# A fitted model's guesses for materials that may not exist (not calculations)

Task: estimate the ML-HSE result for Sn on As's site in MnGa14SnAs16 (space group I-42m) (remark: further charges may be stable).
Answer: transition level above valence band (+1/0) 0.1 eV

Task: estimate the ML-r2SCAN with HSE06 band edges result for phosphorus-site germanium (Ge_P) in FeP4 (space group P21/c, no. 14) (remark: further charges may be stable).
Answer: transition level above valence band (0/-1) 0.8 eV

Task: estimate the ML-r2SCAN+rVV10 result for ZnGaPO (space group Pna21).
Answer: predicted band gap 1.1 eV

Task: estimate the ML-r²SCAN result for CaCo2Zn (space group R3m).
Answer: shear modulus 34 GPa